Estimated by a model fitted to DFT

Si3N4 (P63/m), +1 state of mobile interstitial Sc, β-phase / ML-estimated HSE06 / migration energy 0.35 eV
bulk 2H-MoS2, Sb on interstitial sites with charge +3 / surrogate r2SCAN / rate-limiting migration barrier 1.46 eV
Al2O3, Se_O + V_O complex in charge state 0, θ-phase / estimated r2SCAN / migration barrier 4.31 eV
4H-SiC, vanadium interstitial migration, singly positive / surrogate r2SCAN / migration barrier 3.14 eV
zircon, ZrSiO4, Fe atom at an interstitial site in charge state +1 / surrogate HSE06 / migration barrier 0.39 eV
HfO2 (Pca21), migration of interstitial Pd, polar orthorhombic, charge +2 / ML-estimated r2SCAN / diffusion barrier 2.18 eV
rutile GeO2, interstitial N atoms in charge state -3 / ML-estimated r2SCAN / kinetic barrier to long-range diffusion 1.67 eV
hafnon, HfSiO4, 0 state of Ar interstitial / ML-r2SCAN / migration energy 0.18 eV